Estimates for ideal, clean interfaces

Calculations on SrCuAs(10$\bar{1}$0) covered by V$_2$AlC(10$\bar{1}$0) with ML-r2SCAN+rVV10 (remark: this method failed a lab check: work of separation) yield a work of separation of 0.94 J/m².
Calculations on GaAs(110) covered by BiOF(001) with ML-r2SCAN+rVV10 yield a work of separation of 0.33 J/m².
With ML-r2SCAN+rVV10, we obtain for GeSb$_2$Te$_4$(0001) covered by ErMg(100) (remark: this method failed a lab check: work of separation) a work of separation of 2.49 J/m².
With ML-r2SCAN+rVV10, we obtain for CuInS$_2$(101) covered by KZnF$_3$(110) a work of separation of 0.72 J/m².
Calculations on Nb$_2$AlC(0001) covered by Nb$_2$B$_3$(010) with ML-r2SCAN+rVV10 yield a work of separation of 4.58 J/m².
With ML-r2SCAN+rVV10, we obtain for P42/mbc SeO2(100) on Pnma LaBO3(100) a work of separation of 0.92 J/m².
With ML-r2SCAN+rVV10, we obtain for P4/mmm MnIr(112) on P63/mmc Ti2AlC(0001) a work of separation of 4.7 J/m².
With ML-r2SCAN+rVV10, we obtain for GaAs(110) covered by KZnF$_3$(110) a work of separation of 0.83 J/m².
Calculations on Ti(0001) covered by Mg(10$\bar{1}$0) with ML-r2SCAN+rVV10 yield a work of separation of 2.45 J/m².
With ML-r2SCAN+rVV10, we obtain for ZrRh$_3$(100) covered by Os(0001) a work of separation of 5.08 J/m².
With ML-r2SCAN+rVV10, we obtain for ZnF$_2$(110) covered by As(0001) (remark: this method failed a lab check: work of separation) a work of separation of 0.35 J/m².
With ML-r2SCAN+rVV10, we obtain for AgMg(110) bonded to Y$_2$SiO$_5$(001) (remark: this method failed a lab check: a work of adhesion's change between two substrates) a work of separation of 0.94 J/m².